Crystal & Symmetry & Method & G [GPa] \\
\hline
La2ZnNiS6 & R-3 & ML-r2SCAN+rVV10 & 31.4 \\